Rough figures, taken from calculations and perturbed at random

- baddeleyite-type HfO₂, (Sn_Hf + Ta_Hf) complex: approximate HSE06 binding energy (positive if they attract) (Sn_Hf(-2) + Ta_Hf(+1) → Sn_Hf–Ta_Hf(-1)) 0.62 eV